Approximate values from a learned model for possibly hypothetical materials

amorphous Ga2O3-ZnO-SnO2-SiO2 (molar ratio 20.5:31.3:25.3:22.9) by ML-r2SCAN (remark: a learned potential made the glass) -> static dielectric constant ε<sub>0</sub> 10.8
Bi1 Cd3 Cl3 S6 Y2 (space group P6<sub>3</sub>/m) by ML-r²SCAN+rVV10 -> electron effective mass m* 0.78 m_e